formula  symmetry  method  result
Ca2BiNiO6  P4_2/mcm, no. 132  ML-r2SCAN+U  ωp 1.37 eV
ordered Ba1.5Sr1.5Zn  Cmmm, no. 65  ML-r2SCAN  ωp 2.10 eV
NaNi2Zn4  I4/mmm, no. 139  ML-r2SCAN  ωp 5.02 eV
ordered Ti2W0.5Mo0.5Bi  P4/mmm, no. 123  ML-r2SCAN  ωp 2.88 eV
NbZn3Ga3  R-3m, no. 166  ML-r2SCAN  ωp 5.07 eV
AuIrZn3  C2/m  ML-r2SCAN  ωp 4.89 eV
Sc3HfZn4  P4/mmm, no. 123  ML-r2SCAN  ωp 3.52 eV
Y12Mg3Al14Zn3Pd29  Cm, no. 8  ML-r2SCAN  ωp 3.22 eV
Ti6IrZn  Amm2, no. 38  ML-r2SCAN  ωp 1.96 eV
ordered CaY3Co3Sn2.5Ge2.5  Immm, no. 71  ML-r2SCAN  ωp 1.69 eV
HfAg5  C2/m, no. 12  ML-r2SCAN  ωp 4.67 eV
Sc2Pt3Cu3  Pmmm  ML-r2SCAN  ħω_p (r²SCAN) 4.03 eV
Sc6GaAl3  P21/m  ML-r2SCAN  ωp 1.79 eV
YCu11Zn  C2/m  ML-r2SCAN  ωp 5.30 eV
Mg2Pd2In  P4/mbm  ML-r2SCAN, from the Fermi surface  average plasma frequency 5.94 eV
K2Ni3SbP3  Cm, no. 8  ML-r2SCAN  ωp 3.46 eV